AgInSi2P4 (space group I-4)
functional: ML-DFT-HSE06
predicted VBM–CBM gap: 1.78 eV

Nb6AsS7 (space group P-6)
functional: ML-DFT-HSE06
predicted VBM–CBM gap: 0.00 eV

Ti4BeSn2PbO12 (space group Pmmn)
functional: ML-DFT-HSE06
predicted VBM–CBM gap: 2.75 eV

YTiNbO6 (space group P21)
functional: ML-DFT-HSE06
predicted VBM–CBM gap: 4.75 eV